Estimates, from a fitted model

compound | ML-estimated static dielectric constant ε(0)
PbTi0.16Hf0.84O3: 110
potassium magnesium vanadate: 7.2
tin carbide: 13
Li2ZrAs2O8: 12
Be2Si: 15
NdP5: 15
Sr4NaSb3O12: 19
Ba2MgFe2O6: 15